PtVMo2 (space group Pmma) by ML-r2SCAN meta-GGA -> ε_2^inter(0.75 eV) 78
AuCrPdV (space group I-4m2, no. 119) by ML-r2SCAN meta-GGA -> ε_2^inter(0.75 eV) 38
Ir2LaPdY (space group P3m1, no. 156) by ML-r2SCAN meta-GGA -> ε_2^inter(0.75 eV) 41
Ag6S2Te (space group C2/m, no. 12) by ML-r2SCAN+rVV10 -> ε_2^inter(0.75 eV) 3.0
Al4Mn (space group Im-3m, no. 229) by ML-r2SCAN meta-GGA -> ε_2^inter(0.75 eV) 18
C2Nb5Sc2Zr (space group P4/mbm, no. 127) by ML-r2SCAN meta-GGA -> ε_2^inter(0.75 eV) 51
Al2CuGaLa (space group P-1, no. 2) by ML-r2SCAN meta-GGA -> ε_2^inter(0.75 eV) 42
Ge3Ir4RhSm2 (space group P-4m2, no. 115) by ML-r2SCAN meta-GGA -> ε_2^inter(0.75 eV) 40
Fe4NbNi2 (space group Cmmm, no. 65) by ML-r2SCAN meta-GGA -> ε_2^inter(0.75 eV) 62
Cu2Pd3 (space group R-3m, no. 166) by ML-r2SCAN meta-GGA -> ε_2^inter(0.75 eV) 48
AuCoLi6O8Rh2 (space group Cmmm, no. 65) by ML-r2SCAN+U -> ε_2^inter(0.75 eV) 4.8
Sb3SnZr12 (space group Pmmm, no. 47) by ML-r2SCAN meta-GGA -> ε_2^inter(0.75 eV) 50
Fe2In4Sr (space group Cmmm, no. 65) by ML-r2SCAN meta-GGA -> ε_2^inter(0.75 eV) 43
Ni3S2Sn2 (space group R-3m, no. 166) by ML-r2SCAN meta-GGA -> ε_2^inter(0.75 eV) 34
BaZn9Ga3 (space group C2/m) by ML-r2SCAN meta-GGA -> ε_2^inter(0.75 eV) 89
BaCuMg2Rh (space group P4/mmm, no. 123) by ML-r2SCAN meta-GGA -> ε_2^inter(0.75 eV) 12